ML-r²SCAN predicts that tetragonal Ni2TiIn (space group P4/mmm, #123) has a bulk modulus of 148 GPa.

ML-r²SCAN+rVV10 shifted to the HSE06 gap gives monoclinic LuInCl6 (space group C2, #5) an optical absorption coefficient for vertical transitions at a wavelength of 589 nm of 0.0 per μm.

ML-r²SCAN + SOC predicts that C21H15BrN2S (space group P-1) has an E_g (r2SCAN+SOC) of 2.69 eV.

ML-r²SCAN predicts that tetragonal SrMnGe3 (space group I-4m2, #119) has a largest sphere-integrated spin magnetic moment of 3.69 μB.